Surrogate-model predictions

crystal & theory & remark & work of separation [J/m²] \\
\hline
Pnma Ni2Ge(100) on Fm-3m ZrN(100) & ML-predicted r2SCAN+rVV10 & - & 2.55 \\
NdSF(001)/NaCl(100) stack & ML-predicted r2SCAN+rVV10 & - & 0.65 \\
Ru2Si(010)/Ba2ZnBi2(011) stack & ML-predicted r2SCAN+rVV10 & this method failed a lab check: work of separation & 2.03 \\
P-3m1 TiSe2(0001) on P6/mmm MgB2(0001) & ML-predicted r2SCAN+rVV10 & - & 1.39 \\
Pm-3m TbMg(110) on Cmcm BaZnOS(110) & ML-predicted r2SCAN+rVV10 & this method failed a lab check: work of separation & 2.22 \\
Pm-3m YbHg(110) on Pm-3m CoGa(110) & ML-predicted r2SCAN+rVV10 & - & 2.24 \\
WN(10-10)/TiNiSn(110) stack & ML-predicted r2SCAN+rVV10 & this method failed a lab check: work of separation & 2.31 \\
Co2MnGa(110)/YPt2(110) stack & ML-predicted r2SCAN+rVV10 & - & 3.52 \\